Surrogate-model predictions

With ML-predicted HSE, we obtain for the Ni_i–Te_O complex in argutite (germanium(IV) oxide) a binding energy (positive if they attract) (Fermi level at the conduction band's bottom) of 0.51 eV.
With estimated r²SCAN, we obtain for Cl migration by the vacancy mechanism in AlAs [F-43m] (zinc-blende, on As's site, paired with a vacancy of As, charge +3) a migration barrier of 2.41 eV.